{"compound": "CsIn3Cu2Te6", "space_group": "C2/m", "method": "ML-HSE06", "estimated bandgap [eV]": 0.91}
{"compound": "Al4In2GaPN8", "space_group": "P4/mnc", "method": "ML-DD-RSH-CAM with spin-orbit coupling", "estimated bandgap [eV]": 2.69}